ML-r2SCAN meta-GGA predicts that cubic W$_{3}$Fe$_{3}$C(210) surface (space group Fd$\bar{3}$m) has an E$_{vac}$ − E$_{F}$ of 4.32 eV.

ML-HSE06 + spin-orbit coupling gives the interface of AlGaN (Al content 37.5%) with MgZnO (Mg content 37.5%), strained to GaN (0001) (remark: this method failed a lab check) a valence band discontinuity ΔE$_{v}$ (positive if higher in Al$_{0.375}$Ga$_{0.625}$N) of 0.01 eV.

ML-r²SCAN+rVV10 predicts that trigonal Li$_{3}$YP$_{2}$ (space group P$\bar{3}$m1) has a formation enthalpy of -1.19 eV/atom.

ML-r2SCAN meta-GGA predicts that beryllium in titanium at 550 K has a grain-boundary segregation free energy ΔG$_{seg}$ of -0.39 eV.

ML-HSE06 hybrid DFT predicts that monoclinic KCrP$_{2}$O$_{7}$(210) surface (space group P2$_{1}$/c) (from the bulk band edges) has an IP of 7.94 eV.

ML-r2SCAN meta-GGA predicts that ZrMn on amorphous HfO2 (remark: a learned potential made the glass; this method failed a lab check) has an effective work function (EWF) of 3.50 eV.

ML-r2SCAN meta-GGA gives cubic LiTaCoGa (space group F$\bar{4}$3m) a static dielectric constant of 35.5.

ML-r²SCAN+rVV10 gives orthorhombic CuInGe$_{2}$P$_{4}$ (space group Pmn2$_{1}$) a formation enthalpy of -0.17 eV/atom.

ML-r2SCAN meta-GGA gives a largely disordered AlCo gate electrode on a-ZrO$_{2}$, with 2 O/nm² at the interface (remark: a learned potential made the glass) a work of separation with slabs frozen at the interface geometry of 3.51 J m-2.

ML-r²SCAN with HSE06 band edges predicts that the ZnO (000$\bar{1}$)/PdTe$_{2}$ interface (remark: this method failed a lab check) has an n-type Schottky barrier of 1.53 eV.

ML-HSE06 hybrid DFT predicts that rhombohedral CsPrTe$_{2}$(0001) surface (space group R$\bar{3}$m) (from the bulk band edges) (remark: 4f levels left out) has an IP of 2.03 eV.

ML-r²SCAN with HSE06 band edges gives C on N's site in C7H3CdNO4 (space group P21/c) (in the growth that favours it most) (remark: further charges may be stable) a defect formation energy at mid-gap of 2.08 eV.

ML-r2SCAN meta-GGA gives ScZr4Ti (space group Fm-3c) an estimated electronic band gap of 0.00 eV.

ML-r2SCAN meta-GGA gives the Ga$_{2}$AsSb (001)/VRh$_{3}$ interface an interfacial energy per unit area (γ$_{int}$) of 0.36 J m-2.

ML-r2SCAN meta-GGA gives Ba8In3Cu4Sn9 (space group Fmmm) a formation enthalpy of -0.57 eV/atom.

ML-HSE06 + spin-orbit coupling predicts that In0.5625Ga0.4375As/AlP on In0.25Al0.75Sb(001) (remark: this method failed a lab check) has a valence band discontinuity ΔE$_{v}$ (positive if higher in In$_{0.5625}$Ga$_{0.4375}$As) of 0.44 eV.

ML-HSE06 hybrid DFT predicts that orthorhombic LiZnGaAs$_{2}$ (space group Fdd2) has an estimated electronic band gap of 1.21 eV.

ML-HSE06 hybrid DFT predicts that tetragonal W$_{4}$MnSi$_{2}$ (space group I4/mcm) has an estimated electronic band gap of 0.00 eV.

ML-r2SCAN meta-GGA predicts that rhombohedral NaTlS$_{2}$(0001) surface (space group R$\bar{3}$m) has an E$_{surf}$ of 0.38 J m-2.

ML-r2SCAN meta-GGA predicts that amorphous Hf44La26Na16Ti14 oxide (remark: a learned potential made the glass) has a static dielectric constant ε$_{0}$ of 19.7.

an ML model of the study of a defect (r²SCAN+rVV10, against HSE06's band edges, with one trapped carrier's self-interaction removed) predicts that O on P's site in SnP2N4 (space group Pna21) (remark: further charges may be stable) has a ΔH$_{f}$ of the defect at E$_{F}$ = E$_{VBM}$ + E$_{g}$/2 in its most favorable growth limit of 5.77 eV.

ML-r2SCAN meta-GGA predicts that antimony in tungsten at 600 K has a grain-boundary segregation free energy ΔG$_{seg}$ of -1.84 eV.

ML-r²SCAN+rVV10 gives CuRhO$_{2}$ (01$\bar{1}$2) on top of LaGaO$_{3}$ (110) (remark: this method failed a lab check) an interfacial work of separation of 1.49 J m-2.

ML-r2SCAN meta-GGA predicts that orthorhombic Zn$_{4}$SiGeS$_{4}$ (space group Cmm2) has a mean linear CTE at 300 K of 7.6 ppm/°C.